A fitted model's guesses for possibly hypothetical materials

| crystal | theory | valence offset (film less substrate) [eV] |
|---|---|---|
| CdS(111)B (F-43m)/TlSe(0001) (R3m) heterointerface, lattice match 2 | ML-r2SCAN+rVV10 with HSE06 band edges | -0.66 |
| BaGeF₆(10-10) (R-3m)/SrO(100) (Fm-3m) heterointerface, lattice match 2 | ML-r2SCAN+rVV10 with HSE06 band edges | -5.34 |
| Te(10-10) (P3₁21)/BaCeO₃(001) (Pnma) heterointerface | ML-r2SCAN+rVV10 with HSE06 band edges | 2.07 |
| NaCl(100) (Fm-3m)/TaON(100) (P2₁/c) heterointerface | ML-r2SCAN+rVV10 with HSE06 band edges | -1.08 |
| Pca21 PtGeSe(010) on P212121 BaSiO3(001) | ML-r2SCAN+rVV10 with HSE06 band edges | 1.41 |
| KBr(100) (Fm-3m)/K₂S(110) (Fm-3m) heterointerface | ML-r2SCAN+rVV10 with HSE06 band edges | -1.97 |
| Pnma BaCO3(001) on P-3m1 Ge2As2Te5(0001), fit 2 | ML-r2SCAN+rVV10 with HSE06 band edges | -1.25 |
| CaSe(100) (Fm-3m)/AuBr(001) (P4₂/ncm) heterointerface | ML-r2SCAN+rVV10 with HSE06 band edges | 0.79 |
| ScF₃(110) (Pm-3m)/Sb₂Se₃(100) (Pnma) heterointerface | ML-r2SCAN+rVV10 with HSE06 band edges | -5.49 |
| PbSe(100) (Fm-3m)/ZnS(110) (F-43m) heterointerface | ML-r2SCAN+rVV10 with HSE06 band edges | 1.48 |
| GaN(110) (F-43m)/WSe₂(0001) (P6₃/mmc) heterointerface | ML-r2SCAN+rVV10 with HSE06 band edges | -1.27 |
| SiO₂(110) (I-42d)/GeS(100) (Pnma) heterointerface | ML-r2SCAN+rVV10 with HSE06 band edges | -4.03 |